Calculated results with some random noise added

When B_C–Si_C in 4H-SiC (space group #186) is calculated with approximate hybrid DFT (HSE06), the binding energy of the complex (energy cost of separating the pair) for neutral pair from neutral constituents is 0.54 eV. We ran approximate hybrid DFT (HSE06) on Y_Hf–Y_Hf in o-HfO2 (space group #29) (remark: the host may rearrange around Y_Hf–Y_Hf(+2); the host may rearrange around Y_Hf(+1)) and found that its binding energy of the complex (energy cost of separating the pair) for Y_Hf⁺ + Y_Hf⁺ ⇌ (Y_Hf–Y_Hf)²⁺ is 0.18 eV. We ran approximate hybrid DFT (HSE06) on La_Zr–N_O in monoclinic ZrO2 (space group #14) (remark: the host may rearrange around La_Zr–N_O(+4)) and found that its trap level Et − Ev (4+/3+) is 1.19 eV. When N_O–V_O in alpha-Al2O3 (space group #167) is calculated with approximate hybrid DFT (HSE06), the binding energy of the complex (energy cost of separating the pair) for N_O⁻ + V_O²⁺ ⇌ (N_O–V_O)⁺ is 1.15 eV. We ran approximate hybrid DFT (HSE06) on Ga_Al–S_N in wurtzite AlN (space group #186) and found that its binding energy of the complex (energy cost of separating the pair) for p-type limit, EF = Ev is 0.3 eV.